Surrogate-model predictions

ML-HSE06 predicts that S on the O sublattice adjacent to a single Sr atom replacing O in tetragonal SrTiO3 has a binding energy for all-neutral constituents of 0.35 eV. ML-predicted HSE06 gives a complex of the Na-on-Al substitution and Y at a site normally held by La at nearest-neighbour separation in rhombohedral LaAlO3 a pair binding energy (Na_Al(+1) + Y_La(0) → Na_Al–Y_La(+1)) of 0.38 eV.